Estimates, from a fitted model

Columns: ML-estimated E_g [electronvolts]; ML-estimated Debye temperature θ_D [kelvins]; ML-estimated thermal conductivity λ [W/(m K)]; ML-estimated bulk modulus [gigapascals]
CsKS (cesium potassium sulfide) | 3.22 163 0.90 18.8
Cu$_{2}$MoO$_{4}$ (copper molybdenum oxide) | 2.44 270 1.43 69
Sr$_{0.06}$Ba$_{0.94}$CdO$_{3}$ (strontium barium cadmium oxide) | 2.79 291 1.56 88
Tl$_{0.7}$Na$_{0.3}$BiP$_{2}$S$_{6}$ | 1.88 203 0.72 27.2
Ca$_{3}$Er$_{2}$P$_{4}$S$_{16}$ | 2.97 282 1.18 40.8
BaCu$_{2}$SnTe$_{4}$ (barium copper tin telluride) | 0.85 184 0.87 33.5
Sr$_{9}$Ca$_{3}$Cr$_{2}$Se$_{15}$ (strontium calcium chromium selenide) | 1.81 241 1.07 48.4
Tl9P6PdCl29 | 2.70 134 0.55 15.1
K2NaBiBr6 | 2.58 144 0.385 15.4
LiCu2PS4 | 2.84 353 1.94 72
Al$_{3}$TaO$_{2}$S$_{2}$ | 1.48 435 4.50 124
Zr$_{4}$Hg$_{9}$Te$_{6}$Cl$_{22}$ | 2.91 136 0.431 19.7
V$_{3}$P$_{0.3}$N$_{4.7}$ | 0.80 656 6.8 212
CrSi$_{1.8}$B$_{0.2}$ | 0.39 789 9.4 181
Zn$_{0.94}$Sr$_{0.06}$InGaS$_{4}$ | 3.20 285 2.45 45.3
Li$_{0.76}$Na$_{0.24}$AsSe$_{2}$ | 1.44 207 0.93 25.5